Machine-learning estimates, not calculations

Crystal & Functional & Remark & Work of separation [J/m²] \\
\hline
Ta$_{2}$Se(001) covered by Ti$_{2}$O$_{3}$(11$\bar{2}$0) & estimated r2SCAN+rVV10 & - & 0.43 \\
P63/mmc Ti3AlC2(0001) on Pmc21 AlGaN2(110) [wurtzite (10-10)] & estimated r2SCAN+rVV10 & this method failed a lab check: work of separation & 3.85 \\
Mg(10$\bar{1}$1) covered by Al(100) & estimated r2SCAN+rVV10 & - & 1.59 \\
K$_{2}$MgH$_{4}$(001) covered by cubic CdSe(100) & estimated r2SCAN+rVV10 & - & 0.52 \\
CdTe(100) covered by PbBrF(001) & estimated r2SCAN+rVV10 & - & 0.2 \\
Pnnm PtO2(100) on I-42d ZnSnP2(110) & estimated r2SCAN+rVV10 & - & 2.71 \\
F-43m CdTe(110) on C2/c SrAl4O7(001) & estimated r2SCAN+rVV10 & - & 0.94 \\
NiSb$_{2}$(010) covered by Ni$_{2}$Si(100) & estimated r2SCAN+rVV10 & - & 2.05 \\
ScN(100) covered by BaF$_{2}$(110) & estimated r2SCAN+rVV10 & - & 0.62 \\
YTaO$_{4}$(010) covered by Bi$_{3}$Se$_{4}$(0001) & estimated r2SCAN+rVV10 & this method failed a lab check: work of separation & 0.34 \\
MoN(11$\bar{2}$0) covered by Hf(10$\bar{1}$1) & estimated r2SCAN+rVV10 & - & 4.62 \\
Rb$_{2}$SnCl$_{6}$(110) covered by Cs$_{2}$O(0001) & estimated r2SCAN+rVV10 & - & 0.29 \\